Output of a DFT surrogate for materials that may not exist.

Tellurium-site sulfur in ZrAg2Te3 (space group #12) was studied in ML-HSE (remark: further charges may be stable), where its transition level above valence band (+1/0) equals 0.01 eV.
Within ML-HSE, silver-site cerium in wurtz-stannite CdAg2GeS4 (remark: further charges may be stable) is found to have a transition level above valence band (+1/0) of 1.64 eV.